Output of a DFT surrogate for real and hypothetical materials

Task: estimate the ML-DFT (r2SCAN) result for Mg4Al5CoPdRh5 (space group Cm).
Answer: stiffness matrix element C66 81 GPa